Estimates, from a fitted model

Tl<sub>3</sub>VIn<sub>4</sub>S<sub>10</sub>, ML-estimated room-temperature thermal conductivity: 0.59 W/(m K) (RT)